Please note that all values here are machine-learned estimates of the indicated method's results, not actual calculations or measurements. Some random noise has been added.

The estimated HSE06 data give the binding energy (separated minus paired, all defects neutral) for monolayer MoS2 containing the Zr-on-Mo substitution and substitutional Ti on the Mo site as nearest neighbours as about 0.9 eV.
Next is the Cd-on-Be substitution adjacent to the V_Be defect in wurtzite BeO (remark: all defects neutral), where estimated HSE06 puts the pair binding energy at 1.7 eV.
In this work, the pair stabilization energy (energy saved by combining two neutral defects into a neutral complex) for substitutional B on the Ga site and one Cr atom in an interstitial position in adjacent positions in the zinc-blende GaP lattice at the estimated HSE06 level is 1.04 eV.
The table lists the estimated HSE06 pair dissociation energy (energy needed to split the neutral pair into isolated neutral defects) for the nearest-neighbour configuration of a single Cu atom replacing Zn and the Cu_i defect in ZnTe as 2.27 eV.
If estimated HSE06 is used for the Ti monovacancy next to a single Ru atom replacing Sr in tetragonal SrTiO3 (remark: all defects neutral), the resulting pairwise binding energy is 4.2 eV.
